VFeNi₂SnIr₆, ML-estimated stiffness coefficient C44: 126 GPa (RT)
Near room temperature, the ML-estimated forbidden gap of Ni₀.₉₁Zn₀.₀₉O is 3.81 electron volts.
The ML-estimated work function associated with SnH5CI2.5Cl0.5N2 is 4.88 electron volts.
One useful number: Tm₂Pt₂S₇ has an ML-estimated formation enthalpy of -1.34 eV/atom.
One useful number: Nd2CdGe2 has an ML-estimated hardness of 6.1 GPa.
At room temperature the ML-estimated bulk modulus of RbYbSeO is approximately 54 GPa.
% Lu₂Tc₂O₇: ML-estimated enthalpy of formation = -2.62 eV/atom
The ML-estimated band gap of H9RhI3N3 is close to 2.03 eV.
// EuCd₀.₂GeHg₀.₈Se₄: ML-estimated bandgap is 2.07 eV
TlTe0.55Se0.3325Ti0.0175S0.1 | ML-estimated band gap | 0.64 eV
What's the ML-estimated band gap of Zn₀.₅₅Cd₂.₄₅P₂? It's 0.55 eV.
In what follows, the ML-estimated transverse sound velocity v_T of SrMg(GeO₃)₂ is taken as 3297 m/s.
Fe₆P₆S (Immm) is associated with an ML-estimated Young modulus of 326 GPa.
PdSiTe₃ is characterized by an ML-estimated total thermal conductivity of 1.8 W/(m K).
GdCrB₄ has an ML-estimated H_V that is 24.9 GPa.
The room-temperature ML-estimated atomic volume of Pd₂AsO₃F (Ibam) comes to 13.42 Å³.